* Ti2Ga/AlGaAs2(001) stack: ML-r2SCAN with HSE06 band edges (remark: this method failed a lab check) Schottky barrier height for electrons 0.82 eV